Estimated by a model fitted to DFT

| crystal | system | theory | remark | result |
|---|---|---|---|---|
| 4H-silicon carbide | Na at an interstitial site complexed with Si-site vanadium | ML-estimated HSE06 | shallow levels aren't counted | (+1/+2) double donor level above the valence band 0.64 eV |
| baddeleyite-type hafnium oxide | Sr_Hf-Li_Hf complex | surrogate HSE06 | shallow levels aren't counted | (-3/-1) transition level above the valence band 1.66 eV |
| monoclinic zirconia | Cu_i-Va_Zr complex | surrogate HSE06 | shallow levels aren't counted | (-1/+1) transition level above the valence band 1.46 eV |
| AlN (aluminum nitride) | Na_Al-Be_Al complex | ML-estimated HSE06 | shallow levels aren't counted | (0/+1) donor level above the valence band 0.48 eV |